Crystal	Space group	Functional	Result
RbPaGeO5	C2/c	ML-r2SCAN	optical dielectric constant 3.40
SrTiTeO5	R3	ML-HSE06, on the structure from r2SCAN	ε_∞ (HSE06) 4.25